Estimates for ideal, clean interfaces

- CdAs2O6(10-10) (P-31m) covered by Pd(111) (Fm-3m): ML-estimated r2SCAN+rVV10 (remark: this method failed a lab check: work of separation) ideal work of separation (W_sep) 1.41 J m⁻²